Estimates for ideal, clean interfaces

compound	theory	remark	ideal work of separation [J m⁻²]
MgB2 (10-11) (P6/mmm) on a ZrO2 (111) (Fm-3m) substrate	surrogate r2SCAN+rVV10	this method failed a lab check: work of separation	1.3
CuBS2 (101) (I-42d) on a HfZrO4 (001) (P21) [ferroelectric hafnia (100)] substrate	surrogate r2SCAN+rVV10	-	0.9
Ag(001) on Si3N4(0001) (α-silicon nitride structure)	surrogate r2SCAN+rVV10	this method failed its lab check	1
Dy (10-10) (P63/mmc) on a BaF2 (110) (Fm-3m) substrate	surrogate r2SCAN+rVV10	this method failed a lab check: work of separation	0.9